1. Nd3CsGeS7 (No. 173), (10-10) face: ML-DFT (r2SCAN) height of occupied surface states above the valence-band maximum (VBM) 0.33 eV